Estimated by a model fitted to DFT

{"formula": "4H-SiC", "sg": "P63mc", "case": "Be substituting for Si directly beside substitutional Pt on the C site", "xc": "estimated HSE06", "neutral complex dissociation energy [eV]": 4.64}
{"formula": "β-Si3N4", "sg": "P63/m", "case": "Sn on Si's site next to interstitial Na", "xc": "ML-predicted HSE06", "energy released by the reaction Sn_Si(-2) + Na_i(+1) → Sn_Si–Na_i(-1) [eV]": 1.85}